crystal & symmetry & method & T_Debye [K] \\
\hline
Sc2MgRh & P4/mmm & ML-r2SCAN meta-GGA & 326 \\
Na2KF4 & P21/c & ML-r2SCAN meta-GGA & 338 \\
La2InGa3 & Fmmm & ML-r2SCAN meta-GGA & 309 \\
C9H14BrN & P21 & ML-r2SCAN meta-GGA & 262 \\